These calculated values have been blurred a little, so none is exact.

The value we adopt for the approximate r2SCAN grain-boundary segregation free energy ΔG_seg of a solid solution of gallium in gold at a temperature of 650 K is -0.1 eV.
The approximate r2SCAN functional places the grain-boundary segregation free energy ΔG_seg for Ti in Pt at 500 K at 0.02 eV.
This section concerns a solid solution of fluorine in tantalum at a temperature of 750 K, whose grain-boundary segregation free energy ΔG_seg in approximate r2SCAN is about -1.12 eV.
Question: For a solid solution of rhenium in nickel at a temperature of 450 K, what is the grain-boundary segregation free energy ΔG_seg in approximate r2SCAN? Answer: -0.1 eV.
The approximate r2SCAN functional places the grain-boundary segregation free energy ΔG_seg for a solid solution of fluorine in gold at a temperature of 600 K at -0.37 eV.
The approximate r2SCAN number for the grain-boundary segregation free energy ΔG_seg of a solid solution of sulfur in aluminum at a temperature of 600 K is -1.30 eV.
In the case of a solid solution of sulfur in titanium at a temperature of 600 K, the grain-boundary segregation free energy ΔG_seg from approximate r2SCAN is -0.4 eV.
Density functional theory with approximate r2SCAN puts the grain-boundary segregation free energy ΔG_seg for a solid solution of tellurium in platinum at a temperature of 450 K at -0.78 eV.
Here the grain-boundary segregation free energy ΔG_seg for a solid solution of zirconium in iridium at a temperature of 750 K is given by approximate r2SCAN as about -0.50 eV.
Method: approximate r2SCAN; property: grain-boundary segregation free energy ΔG_seg; structure: a solid solution of tellurium in platinum at a temperature of 450 K; value: about -0.9 eV.
Approximate r2SCAN puts the grain-boundary segregation free energy ΔG_seg for Zr dissolved in Co (hcp) at 400 K at -0.55 eV.
Modelling As in Ti at 900 K with approximate r2SCAN, one finds that the grain-boundary segregation free energy ΔG_seg is -0.32 eV.
For the grain-boundary segregation free energy ΔG_seg of a solid solution of antimony in molybdenum at a temperature of 400 K, approximate r2SCAN yields about -1.07 eV.
Result for a solid solution of magnesium in silver at a temperature of 750 K, approximate r2SCAN level, grain-boundary segregation free energy ΔG_seg: about 0.00 eV.
Next is a solid solution of scandium in molybdenum at a temperature of 500 K, where approximate r2SCAN puts the grain-boundary segregation free energy ΔG_seg at about -0.45 eV.
Note on a solid solution of nitrogen in copper at a temperature of 500 K: grain-boundary segregation free energy ΔG_seg with approximate r2SCAN is about -0.55 eV.
